Surrogate-model predictions

Task: estimate the ML-predicted r2SCAN+rVV10 result for cubic Si(110) on top of trigonal CaI2(0001).
Answer: work of separation 0.2 J/m²

Task: estimate the ML-predicted r2SCAN+rVV10 result for cubic AlP(100) on top of orthorhombic HfGeTe4(010).
Answer: work of separation 0.47 J/m²

Q: What does ML-predicted r2SCAN+rVV10 give for C15 YRh2(111) on top of cubic Si(100) (remark: this method failed a lab check: work of separation)?
A: The work of separation is 3.92 J/m².

Task: estimate the ML-predicted r2SCAN+rVV10 result for CsCl-type YbIn(100) on top of hexagonal NiSb(10-10).
Answer: work of separation 2 J/m²

Task: estimate the ML-predicted r2SCAN+rVV10 result for cubic Nb3Sn(110) on top of α-V3S(110).
Answer: work of separation 4.12 J/m²

Q: What does ML-predicted r2SCAN+rVV10 give for β-WP2(010) on top of cubic NaBr(110) (remark: this method failed a lab check: work of separation)?
A: The work of separation is 0.23 J/m².

Q: What does ML-predicted r2SCAN+rVV10 give for orthorhombic Pd2B(010) on top of orthorhombic SrNbO3(100)?
A: The work of separation is 2.21 J/m².

Task: estimate the ML-predicted r2SCAN+rVV10 result for Pm-3m TaIr3(100) on F-43m BeS(100) (remark: this method failed a lab check: work of separation).
Answer: work of separation 2.08 J/m²